Estimated by a model fitted to DFT

zinc-blende InP, Pd interstitial in charge state +1 by ML-predicted r2SCAN => activation energy for migration 0.48 eV
β-Ga2O3, interstitial Cu next to interstitial Li by surrogate HSE06 => binding energy (positive if they attract) (Cu_i(+2) + Li_i(+1) → Cu_i–Li_i(+3)) -0.56 eV
monoclinic ZrO2, B_Zr-Cu_Zr complex by ML-estimated HSE06 => binding energy (positive if they attract) (between neutral defects) 1.37 eV
cubic BN, complex of one Si atom in place of a host B atom and an extra Co atom between lattice sites at nearest-neighbour separation by ML-HSE06 => pair binding energy at total charge +3 -1.63 eV
polar orthorhombic HfO2, Sr_Hf substitutional defect next to one Na atom in place of a host Hf atom by estimated HSE06 (remark: shallow levels aren't counted) => energy of the 0/-1 transition above the valence band top 1.03 eV
zinc-blende GaSb, vacant antimony site beside yttrium on the gallium site by surrogate HSE06 => binding energy for Y_Ga(0) + v_Sb(+1) → Y_Ga–v_Sb(+1) 0.71 eV
theta-Al2O3, H interstitial defect adjacent to a vanadium interstitial defect by ML-predicted HSE (remark: shallow levels aren't counted) => donor level (1+/0) above E_v 4.42 eV
4H-SiC, Fe_C-Ge_Si pair by ML-predicted HSE06 => reaction energy gain for Fe_C(0) + Ge_Si(0) → Fe_C–Ge_Si(0) 0.15 eV